Approximate values from a learned model for possibly hypothetical materials (not calculations)

With ML-r2SCAN+rVV10, we obtain for a neutral Y-site vacancy (V_Y) in Y₆Ag₂In in Immm, orthorhombic (Y-rich chemical potentials) an E_f of 1.8 eV.